These calculated values have been blurred a little, so none is exact

approximate HSE run on quartz (silicon(IV) oxide) [P3_221], (P(Si)–O(i)) defect complex finished: binding energy Eb ((P(Si)-O(i))^+ from P(Si)^+ + O(i)^0, positive means attraction) = -0.75 eV
approximate HSE run on wurtzite GaN [P63mc], F on N's site next to a vacancy of Ga finished: binding energy Eb (neutral defects, positive means attraction) = 5.69 eV